Estimates for ideal, clean interfaces

Within ML-estimated r²SCAN+rVV10, TbMg(110) grown on CeO2(110) (remark: this method failed a lab check: work of separation) is found to have a work of separation of 2.7 J/m².
Within ML-estimated r²SCAN+rVV10, the N-terminated tungsten carbide-structured TaN(10−12)/Ta(110) interface (remark: this method has passed no lab check, and failed one on pairs that react) is found to have a work of separation of 4.52 J/m².
TaC(100) grown on TbNiSb(100) was studied in ML-estimated r²SCAN+rVV10 (remark: this method failed a lab check: work of separation), where its work of separation equals 1.89 J/m².
Within ML-estimated r²SCAN+rVV10, LaCu2(10-10) grown on MnIr(110) is found to have a work of separation of 3.45 J/m².
R-3m Ba2NF(10-14) on Fm-3m MgS(100) was studied in ML-estimated r²SCAN+rVV10, where its work of separation equals 0.69 J/m².
Within ML-estimated r²SCAN+rVV10, Ti3O(0001) grown on MoP(10-11) is found to have a work of separation of 4.8 J/m².
Within ML-estimated r²SCAN+rVV10, LiTl(111) grown on Ti2AlN(0001) is found to have a work of separation of 2.55 J/m².
Within ML-estimated r²SCAN+rVV10, Mo3Si(111) grown on Pt(111) is found to have a work of separation of 4.93 J/m².
Within ML-estimated r²SCAN+rVV10, Co2FeGa(111) grown on α-W(111) is found to have a work of separation of 5.87 J/m².
Within ML-estimated r²SCAN+rVV10, NbSb2(20-1) grown on LaSF(001) (remark: this method failed a lab check: work of separation) is found to have a work of separation of 0.46 J/m².
Within ML-estimated r²SCAN+rVV10, Ir(110) grown on Co3O4(110) (remark: this method failed a lab check: work of separation) is found to have a work of separation of 2.78 J/m².
the MoSi2(001)/AgMg(110) interface was studied in ML-estimated r²SCAN+rVV10 (remark: this method has passed no lab check, and failed one on pairs that react), where its work of separation equals 2.16 J/m².
RuAl(110) grown on ZnRh2O4(110) was studied in ML-estimated r²SCAN+rVV10 (remark: this method failed a lab check: work of separation), where its work of separation equals 3.21 J/m².
Within ML-estimated r²SCAN+rVV10, NbRh3(100) grown on Pt3Si(110) is found to have a work of separation of 4.76 J/m².
Pt(100) grown on RbSmS2(11-20) was studied in ML-estimated r²SCAN+rVV10 (remark: this method failed a lab check: work of separation), where its work of separation equals 1.84 J/m².
Within ML-estimated r²SCAN+rVV10, BeS(111)B grown on ZrMo2O8(20-1) is found to have a work of separation of 1.16 J/m².